# Approximate values from a learned model for real and hypothetical materials (not first-principles results)

With ML-r2SCAN+U, we obtain for Sr$_2$AtCoO$_6$ (P4/mmm, no. 123) a real part of the dielectric constant at a wavelength of 633 nm of 3.

Calculations on Y4Co3Zn (P4/mmm) with ML-r2SCAN yield a real part of the dielectric constant at a wavelength of 633 nm of 4.

Calculations on VPdTe$_5$ (Cmcm, no. 63) with ML-r2SCAN+rVV10 yield a real part of the dielectric constant at a wavelength of 633 nm of 2.

Calculations on In3Pu2Te (R3) with ML-r2SCAN+rVV10 yield a real part of the dielectric constant at a wavelength of 633 nm of -1.

Calculations on WRh$_{15}$Ir$_2$Al$_7$Ti$_7$ (P-3m1, no. 164) with ML-r2SCAN yield a real part of the dielectric constant at a wavelength of 633 nm of 10.

With ML-r2SCAN, we obtain for Y5Mg3Sc2Ag20 (Cmmm) a real part of the dielectric constant at a wavelength of 633 nm of -8.

With ML-r2SCAN, we obtain for Ru$_3$NbZr$_2$ (Pnma, no. 62) a real part of the dielectric constant at a wavelength of 633 nm of 11.

Calculations on InAgGe (F-43m, no. 216) with ML-r2SCAN yield a real part of the dielectric constant at a wavelength of 633 nm of -9.